Predictions of a model fitted to DFT for real and hypothetical materials

Calculations on orthorhombic BaBr₂ (100) on an α-SeO₂ (100) substrate with ML-r2SCAN+rVV10 with HSE06 band edges yield a valence offset (film less substrate) of 1.8 eV. Calculations on the junction between BiScO₃ and Ba₀.₅Ca₀.₅SnO₃, (001) orientation, at the in-plane lattice constant of SrTiO₃ with an ML model of a dielectric-dependent hybrid+SOC (remark: this method failed a lab check) yield an electron barrier from the first layer into the second of -0.8 eV. With ML-DFT-r2SCAN, we obtain for a-Al-B-O-N (cation ratio Al:B = 68:32, N/(N+O) = 0.24) (remark: a learned potential made the glass) a static dielectric constant of 8. Calculations on the (023) surface of Sr4CdS2 (Cmcm) with ML-DFT-PBEsol yield a surface energy of 0.5 J/m². With ML-r2SCAN+rVV10, we obtain for an Y₆Cs₃Sb₂PTe₆(21̄1̄2) slab (P3̄1m, no. 162) an ionization energy of 3.9 eV. Calculations on a-ZnInSiOx (Zn:In:Si = 57:31:12) with ML-DFT-r2SCAN (remark: a learned potential made the glass) yield a static dielectric constant of 13. Calculations on R-3c LaAlO3(01-12) on P-3m1 La2O2S(01-11) with ML-r2SCAN+rVV10 with HSE06 band edges yield a valence offset (film less substrate) of -0.3 eV. With ML-DFT-r2SCAN, we obtain for an Al₈Ir₂Fe(1 1 2) slab (Immm, no. 71) a surface energy of 1.6 J/m². Calculations on GaRhCoTi (C2/m, no. 12) with ML-DFT-r2SCAN yield a bulk modulus of 191 GPa. With ML-r2SCAN+rVV10, we obtain for Ce₂SrCs₂S₆ (C2/m, no. 12) a formation energy of -2.0 eV per atom. With ML-PBEsol+U, we obtain for CaFeIrO5 (P-1) a static dielectric constant of 26. With ML-DFT-r2SCAN, we obtain for ordered Sr₀.₅Ca₀.₅S (Pmmn, no. 59) a formation energy of -2.4 eV per atom.